# Properties predicted by machine learning for materials that may not exist (not calculations)

Task: estimate the ML-r2SCAN result for a (110)-oriented surface of Dy10Ti2V3Sb5 (space group Cm).
Answer: electron work function 3.29 eV

Q: What does ML-r2SCAN give for a (001)-oriented surface of SrMg2Mn3N9 (space group Pm)?
A: The electron work function is 3.53 eV.